Estimated by a model fitted to DFT

- rhombohedral Bi(0001)/hexagonal Zr5Si3(0001): ML-predicted r2SCAN+rVV10 interfacial work of separation 2.02 J m-2
- cubic V(110)/cubic YSb(100): ML-predicted r2SCAN+rVV10 interfacial work of separation 2.53 J m-2
- cubic NiSi2(111)/hexagonal YCo5(10-10): ML-predicted r2SCAN+rVV10 interfacial work of separation 3.95 J m-2
- C2/m TaSb2(10-1) on P6222 NbGe2(10-10): ML-predicted r2SCAN+rVV10 interfacial work of separation 1.52 J m-2
- orthorhombic ZnAs(010)/orthorhombic Pb2OClF(010): ML-predicted r2SCAN+rVV10 interfacial work of separation 0.35 J m-2
- cubic Rb2S(110)/hexagonal ZnO(10-10): ML-predicted r2SCAN+rVV10 interfacial work of separation 1.1 J m-2
- orthorhombic Ge2ON2(100)/tetragonal CuGaS2(101): ML-predicted r2SCAN+rVV10 interfacial work of separation 1.71 J m-2
- Sc(0001) on WSi2(001): ML-predicted r2SCAN+rVV10 (remark: this method has passed no lab check, and failed one on pairs that react) interfacial work of separation 3.97 J m-2
- R-3c AlF3(10-11) on P63/mmc BaAgSb(0001): ML-predicted r2SCAN+rVV10 interfacial work of separation 0.55 J m-2
- Cu(111) on HfSi2(101): ML-predicted r2SCAN+rVV10 (remark: this method has passed no lab check, and failed one on pairs that react) interfacial work of separation 2.95 J m-2
- AgMg(110) on diamond-type C(001): ML-predicted r2SCAN+rVV10 (remark: this method failed its lab check) interfacial work of separation 1.96 J m-2
- hexagonal Zr5Ge3(0001)/rhombohedral Ba2PCl(0001): ML-predicted r2SCAN+rVV10 (remark: this method failed a lab check: work of separation) interfacial work of separation 0.97 J m-2
- Cmcm ScGe(010) on R-3c Ni3C(01-12): ML-predicted r2SCAN+rVV10 interfacial work of separation 3.33 J m-2
- trigonal Ti6O(10-10)/cubic LuPd(110): ML-predicted r2SCAN+rVV10 interfacial work of separation 2.85 J m-2
- orthorhombic Sr2Ta2O7(010)/cubic Si(110): ML-predicted r2SCAN+rVV10 interfacial work of separation 1.14 J m-2
- Fe(110) on Zr-terminated Zr2SnC(0001): ML-predicted r2SCAN+rVV10 (remark: this method has passed no lab check, and failed one on pairs that react) interfacial work of separation 4.4 J m-2
- tetragonal In(001)/rhombohedral ScCl3(0001): ML-predicted r2SCAN+rVV10 (remark: this method failed a lab check: work of separation) interfacial work of separation 0.22 J m-2
- cubic Ac(100)/rhombohedral Th3N4(0001): ML-predicted r2SCAN+rVV10 (remark: this method failed a lab check: work of separation) interfacial work of separation 1.62 J m-2
- orthorhombic BaGeO3(001)/tetragonal CdAs2(110): ML-predicted r2SCAN+rVV10 interfacial work of separation 0.8 J m-2
- trigonal PtSe2(0001)/cubic NbIr3(111): ML-predicted r2SCAN+rVV10 interfacial work of separation 1.92 J m-2
- Pnnm FeAs2(010) on C2/c BiO2(100): ML-predicted r2SCAN+rVV10 interfacial work of separation 1.5 J m-2
- R-3m LiPb(01-12) on I-42d CuAlS2(110): ML-predicted r2SCAN+rVV10 (remark: this method failed a lab check: work of separation) interfacial work of separation 0.61 J m-2
- hexagonal Ti(10-11)/tetragonal Nb5Ge3(110): ML-predicted r2SCAN+rVV10 interfacial work of separation 4.41 J m-2
- cubic HfMo2(100)/cubic NaCl(100): ML-predicted r2SCAN+rVV10 (remark: this method failed a lab check: work of separation) interfacial work of separation 0.85 J m-2